ML-r²SCAN+rVV10 with HSE06 band edges gives N replacing O in TeO$_2$ (No. 15) (in the growth that favours it most) (remark: further charges may be stable) an E$_{form}$ (E$_F$ at midgap) of 3.1 eV.
ML-r²SCAN with HSE06 band edges gives Hf replacing Nb in Nb$_2$O$_5$ (No. 12) (in the growth that favours it most) (remark: further charges may be stable) an E$_{form}$ (E$_F$ at midgap) of 0.4 eV.
an ML model of the study of a defect (r²SCAN, against HSE06's band edges) gives interstitial H in ScTaO4 (P2/c) (remark: further charges may be stable) a defect formation energy at mid-gap under the most favorable growth conditions of 0.5 eV.
an ML model of the study of a defect (r²SCAN, against HSE06's band edges, with one trapped carrier's self-interaction removed) gives K replacing Ca in CaGa$_2$O$_4$ (No. 62) (remark: further charges may be stable) a defect formation energy at mid-gap under the most favorable growth conditions of 1.4 eV.
ML-r²SCAN with HSE06 band edges gives I replacing O in YBS$_3$O$_{12}$ (No. 15) (in the growth that favours it most) (remark: further charges may be stable) an E$_{form}$ (E$_F$ at midgap) of 3.2 eV.
ML-r²SCAN with HSE06 band edges predicts that S on F's site in SrMgF4 (Cmc21) (in the growth that favours it most) (remark: further charges may be stable) has an E$_{form}$ (E$_F$ at midgap) of 2.4 eV.
an ML model of the study of a defect (r²SCAN+rVV10, against HSE06's band edges) predicts that Bi on As's site in InAs (F-43m) (remark: further charges may be stable) has a defect formation energy at mid-gap under the most favorable growth conditions of 0.6 eV.
ML-r²SCAN with HSE06 band edges gives La replacing Ba in Ba$_2$ZnSi$_2$O$_7$ (No. 15) (in the growth that favours it most) (remark: further charges may be stable) an E$_{form}$ (E$_F$ at midgap) of -0.2 eV.
ML-r²SCAN with HSE06 band edges gives In replacing Zn in ZnMo$_2$O$_7$ (No. 4) (in the growth that favours it most) (remark: further charges may be stable) an E$_{form}$ (E$_F$ at midgap) of -0.1 eV.
ML-r²SCAN+rVV10 with HSE06 band edges gives Nb on W's site in WMoS4 (Cmm2) (in the growth that favours it most) (remark: further charges may be stable) an E$_{form}$ (E$_F$ at midgap) of -0.5 eV.
ML-r²SCAN with HSE06 band edges predicts that Sn replacing Se in Zn$_8$Se$_7$S (No. 216) (in the growth that favours it most) (remark: further charges may be stable) has an E$_{form}$ (E$_F$ at midgap) of 2.4 eV.
ML-r²SCAN with HSE06 band edges gives Nd replacing In in InPO$_4$ (No. 63) (in the growth that favours it most) (remark: further charges may be stable) an E$_{form}$ (E$_F$ at midgap) of 1.0 eV.